* Si0.5625Sn0.4375/AlAs on GaAs(001): ML-HSE06 with spin–orbit coupling (remark: this method failed a lab check) valence band offset (Si0.5625Sn0.4375 relative to AlAs) 1.12 eV
* In0.0625Ga0.9375N/GaN heterostructure, (0001) orientation, at the in-plane lattice constant of ZnO: ML-HSE06 with spin–orbit coupling (remark: this method failed a lab check) valence band offset (In0.0625Ga0.9375N relative to GaN) 0.01 eV